ML estimates for real and hypothetical materials.

We ran ML-r²SCAN on a learned potential's paths on palladium vacancy diffusion in BaPd6Al12 (R-3m) (path: the easiest) and found that its migration barrier is 2.32 eV.